According to ML-r2SCAN+rVV10, Fr2EuBr4 (space group I4/mmm) has an average electron effective mass of 0.38 m₀.

At the ML-r2SCAN+rVV10 level, Hf19.5B18O55.6N6.9 glass (remark: a learned potential made the glass) shows a ΔE_form of -2.98 eV atom⁻¹.

At the ML-DD-r2SCANH with spin-orbit coupling level, Cs3TlCl6 (space group P2) shows a predicted band gap of 5.33 eV.

According to an ML model of a learned potential, Si27Sr7.5Mg7.1O38.6N19.9 glass has a mass density of 3.10 g/cm3.

At the ML-r2SCAN+rVV10 level, the SiO2 (100) [P4_12_12]/La2Hf2O7 (110) [Fd-3m] interface (remark: this method failed a lab check) shows a work of separation of 2.09 J/m2.

According to ML-r²SCAN, the (110) face of RuPtO4 (space group I4_1md) has an electron work function of 6.32 eV.

According to ML-HSE06+SOC, the AlAs0.125P0.375Sb0.5/Zn0.375Mg0.625Se heterojunction grown on InP(001) (remark: this method failed a lab check) has a barrier height for electrons going from AlAs0.125P0.375Sb0.5 to Zn0.375Mg0.625Se of -0.04 eV.

According to ML-r2SCAN and r2SCAN+rVV10, CsAgIn2Te4 (space group P3_121) has a static dielectric constant ε0 of 11.3.

According to ML-r²SCAN, RbSrLuTeO6 (space group F-43m) has a high-frequency relative permittivity of 3.68.

At the ML-HSE06+SOC level, the In0.1875Ga0.8125N/AlN heterojunction grown on GaN(0001) (remark: this method failed a lab check) shows a barrier height for electrons going from In0.1875Ga0.8125N to AlN of 1.72 eV.

According to an ML model of a learned potential, Al19.3Si11.8Ta4.7O64.2 glass has a mass density of 3.34 g/cm3.

According to ML-r²SCAN, a-Sc0.64Si0.36O0.95N0.49 (remark: a learned potential made the glass) has an energy of formation per atom of -2.68 eV atom⁻¹.

At the ML-r²SCAN level, the (112) surface of Sc6BiAsO14 (space group I-4) shows a γ_surf of 1.03 J/m2.

At the ML-r2SCAN+rVV10 level, Sc3CdSe (space group Cmcm) shows a plasma energy ħω_p of 2.55 eV.

At the ML-r²SCAN level, Cu8Ag (space group I4/mmm) shows an enthalpy of formation of 0.05 eV atom⁻¹.

At the ML-r2SCAN with HSE06's shift level, amorphous Sr46Si40Ba14 oxynitride with 21% N (remark: a learned potential made the glass; this method failed a lab check) shows a predicted Tauc gap energy ET of 4.09 eV.

According to an ML model of a dielectric-dependent hybrid+SOC, Ba0.5Pb0.5ZrO3/BaZr0.25Ti0.75O3 on LaInO3(001) (remark: this method failed a lab check) has a barrier height for holes going from Ba0.5Pb0.5ZrO3 to BaZr0.25Ti0.75O3 of 0.40 eV.

According to ML-r²SCAN, Au in Cu at 400 K has a Gibbs energy of GB segregation of -0.34 eV.

At the ML-RPBE level, the (110) face of HfRuPtZn (space group F-43m) shows a RPBE adsorption energy of Cl of -1.64 eV.

According to an ML model of the study of adsorption in HSE06 (starting from r2SCAN's structures), the (100) face of AgScTe (space group C2/m) has a ΔE_ads(CO) at the HSE06 level of -0.58 eV.

At the ML-r²SCAN level, Ge3O4 (space group P4/nmm) shows an enthalpy of formation of -1.40 eV atom⁻¹.

At the ML-r2SCAN+D3 level, GaSe glass (atomic ratio Ga:Se = 26:74) (remark: a learned potential made the glass) shows an energy of formation per atom of -0.31 eV atom⁻¹.

According to ML-r2SCAN+rVV10, Mg4GaN (space group C2/m) has an enthalpy of formation of -0.44 eV atom⁻¹.

At the ML-r²SCAN level, Sm on top of AlGaSb2 (001) shows an interfacial energy per unit area (γ_int) of -2.55 J/m2.

At the ML-r2SCAN+rVV10 with HSE06 band edges level, S on Mg's site in Mg10Cd3Se3S10 (space group C2/c) (in the growth that favours it most) (remark: further charges may be stable) shows a defect formation energy E^f for a mid-gap Fermi level of 2.27 eV.

At the ML-r2SCAN+D3 level, SbTeSe glass (atomic ratio Sb:Te:Se = 61:9:30) (remark: a learned potential made the glass) shows a predicted band gap Eg excluding band-tail states of 1.03 eV.

At the ML model of a dielectric-dependent hybrid+SOC level, the CaZr0.75Ti0.25O3/KTa0.75Nb0.25O3 heterojunction grown on LaGaO3(001) (remark: this method failed a lab check) shows a barrier height for electrons going from CaZr0.75Ti0.25O3 to KTa0.75Nb0.25O3 of -1.43 eV.

According to ML-r²SCAN, LaSi glass (remark: a learned potential made the glass; the modulus is about 15% above a fully relaxed glass's) has a modulus of elasticity in tension of 59 GPa.

According to ML-r2SCAN+rVV10 with HSE06 band edges, P63/mmc WS2(0001) on P4/nmm AcOI(001) has a barrier height for holes going from WS2 to AcOI of 1.43 eV.

According to ML-r2SCAN+rVV10, P4/mbm RbAlF4(001) on Fm-3m ZrN(100) (remark: this method failed a lab check) has a work of separation of 0.27 J/m2.

At the ML-r2SCAN+rVV10 with HSE06 band edges level, P4/nmm HfSiS(001) on P2/c ScTaO4(010) (remark: this method failed a lab check) shows an n-SBH of 2.16 eV.

At the ML-HSE level, a Li atom occupying a Ca lattice site in BaCa5Te6 (space group C2/m) (remark: further charges may be stable) shows an ε(−/0) − Ev of 0.09 eV.